Output of a DFT surrogate for known or invented materials.

Calculations on a (120)-oriented Ga2O5Zr surface in Amm2, no. 38 with ML-DFT (r2SCAN) yield a specific surface energy of 1.02 J m-2. With ML-RPBE, we obtain for a (11-21)-oriented Ga3GeTe2 surface in P-3m1, no. 164 an E_ads(O) from RPBE of 0.27 eV. Calculations on a (011)-oriented AuLiS surface in Fddd, no. 70 with ML-r²SCAN+rVV10 yield an IP of 5.15 eV. With ML-DFT (r2SCAN), we obtain for Co3Sn4 in C2/m, no. 12 a compression modulus of 95 GPa. Calculations on GaIn3Na4S8 in P4/nbm, no. 125 with ML-r²SCAN+rVV10 yield a shear elastic modulus of 19.4 GPa. Calculations on Ca2LaP4Y in P-62m, no. 189 with ML-DFT (r2SCAN) yield a ΔE_f of -1.48 eV/atom. Calculations on ZrIr3 on c-BN(001) with ML-r²SCAN with HSE06 band edges (remark: this method failed a lab check) yield a Schottky barrier to the conduction band of 3.74 eV. Calculations on titanium dioxide (110) (P4_2/mnm) deposited on cubic rubidium sulfide (111) with ML-r²SCAN+rVV10 (remark: this method failed a lab check) yield a work of separation per unit area of 0.43 J m-2. Calculations on the point defect V_{Sr} in InNdO4Sr in Pca2_1, no. 29 (in the growth that favours it most) with ML-r²SCAN with HSE06 band edges (remark: further charges may be stable) yield an energy of defect formation with the Fermi level at the gap centre of 1.41 eV. With ML-DFT (r2SCAN), we obtain for HfS5Tb2 in P6_3cm, no. 185 (at 300 K) a lattice thermal conductivity κ_l in the absence of isotopic disorder of 3.6 W/mK. Calculations on a neutral O vacancy in InLa2RuO6 in P21/c (O-rich) with ML-DFT (r2SCAN) yield an energy of formation of 4.39 eV. With ML-r²SCAN+rVV10, we obtain for monolayer phosphorene on Hf(0001) a work per unit area to rigidly separate the interface of 5.05 J m-2. Calculations on Al2P4SnZn in I-42m, no. 121 with ML-r²SCAN+rVV10 yield a hole effective mass m_h* of 0.53 m₀. With ML-DFT (r2SCAN), we obtain for the (001) surface of CaCu3Zn2 in C2/m a vacuum work function of 2.84 eV. Calculations on Gd3OZr in Pm-3m, no. 221 with ML-r²SCAN+rVV10 yield a compression modulus of 74 GPa. Calculations on the potassium niobate–BiYO3 heterointerface, coherently strained to (001)-oriented SmScO3 with an ML model of a dielectric-dependent hybrid + spin-orbit coupling (remark: this method failed a lab check) yield a barrier height for holes going from KNbO3 to BiYO3 of -0.97 eV.